Estimated by a model fitted to DFT

α-Al2O3, one N atom in an interstitial position immediately neighbouring a single Hf atom replacing Al by surrogate HSE06 (remark: shallow levels aren't counted) -> E(0/-1) − E_VBM 7.22 eV
bixbyite In2O3, first-neighbour pair formed by the F_i defect and In on the O sublattice by estimated HSE06 (remark: shallow levels aren't counted) -> E(+2/0) − E_VBM 2.21 eV
bixbyite Y2O3, complex of a P_Y substitution and a Co_i interstitial by estimated HSE06 (remark: shallow levels aren't counted) -> transition level above valence band (+5/+4) 0.67 eV
InGaZnO4 [P2/m], first-neighbour pair formed by B at a site normally held by Ga and the Al_In substitutional defect, an ordered alloy by ML-HSE06 (remark: shallow levels aren't counted) -> ε(+2/+1) − E_V 0 eV
monoclinic HfO2, nearest-neighbor pair of a vacancy on the Hf site and Mo in place of one Hf atom by surrogate HSE06 (remark: shallow levels aren't counted) -> +1/-2 level relative to the VBM 1.53 eV
monoclinic ZrO2, complex of calcium at a zirconium site and sodium at a zirconium site by estimated HSE06 (remark: shallow levels aren't counted) -> E(-3/-5) − E_VBM 2.35 eV
sinoite (Si2N2O), complex of substitutional carbon on the nitrogen sublattice and zirconium replacing a silicon atom by surrogate HSE06 (remark: shallow levels aren't counted) -> ε(+2/+1) − E_V 0.07 eV
silicon, F_Si substitutional defect immediately neighbouring a single Ge atom replacing Si by ML-HSE06 (remark: shallow levels aren't counted) -> ε(+3/+2) − E_V 0.05 eV
alpha-quartz GeO2 [P3121], nearest-neighbour configuration of an interstitial Li atom and S on the O sublattice by ML-estimated HSE06 (remark: shallow levels aren't counted) -> thermodynamic +3/+2 level above the valence band 0.69 eV
rutile SnO2, Ca-on-Sn substitution and a single Cu interstitial on neighbouring sites by ML-HSE06 (remark: shallow levels aren't counted) -> transition level above valence band (+2/+1) 0.08 eV
quartz (SiO2) [P3221], P on O's site next to Zr on Si's site by estimated HSE06 (remark: shallow levels aren't counted) -> transition level above valence band (0/-1) 4.03 eV
HfZrO4 [Pc], 1NN complex of the Ti-on-Hf substitution with a single C atom replacing Hf, an ordered alloy by surrogate HSE06 (remark: shallow levels aren't counted) -> transition level above valence band (+4/+3) 0.32 eV
wurtzite AlN, nearest-neighbor pair of an extra, interstitial Fe atom and Na on the Al site by surrogate HSE06 (remark: shallow levels aren't counted) -> position of the +1/0 level above the VBM 1.28 eV
hexagonal GaN, Mo on Ga's site next to interstitial Be by ML-predicted HSE06 (remark: shallow levels aren't counted) -> ε(+4/+3) referenced to the valence band edge 0.66 eV
4H-SiC [P63mc], B substituting for C and O at a site normally held by Si on neighbouring sites by surrogate HSE06 (remark: shallow levels aren't counted) -> +1/0 level relative to the VBM 1.4 eV
zinc-blende InP [F-43m], C on P's site next to interstitial Co by ML-predicted HSE06 (remark: shallow levels aren't counted) -> ε(+1/0) above the valence band maximum 0.67 eV
hafnon, HfSiO4, Al on the Hf site next to an O_Si substitution by ML-estimated HSE06 (remark: shallow levels aren't counted) -> energy of the -2/-3 transition above the valence band top 4.79 eV
beta-Ga2O3 [C2/m], H_i interstitial beside an extra, interstitial fluorine atom by surrogate HSE06 (remark: shallow levels aren't counted) -> +1/0 level, VBM-referenced 0.7 eV
hexagonal La2O3, complex of substitutional Ge on the La sublattice and a Cu interstitial by estimated HSE06 (remark: shallow levels aren't counted) -> position of the -2/-3 level above the VBM 4.91 eV
rutile TiO2, Li substituting for Ti as a nearest neighbour of a single Y atom replacing Ti by ML-HSE06 (remark: shallow levels aren't counted) -> transition level above valence band (-2/-4) 1 eV
BN [F-43m], complex of a single Hf atom replacing B and Zr substituting for B at nearest-neighbour separation by ML-predicted HSE06 (remark: shallow levels aren't counted) -> position of the +1/0 level above the VBM 4.06 eV
germanium, Al_Ge-Mn_i pair by ML-predicted HSE06 (remark: shallow levels aren't counted) -> transition level above valence band (+1/0) 0.53 eV
C [Fd-3m], Sr on C's site next to a vacancy of C by ML-estimated HSE06 (remark: shallow levels aren't counted) -> +1/0 level relative to the VBM 1.19 eV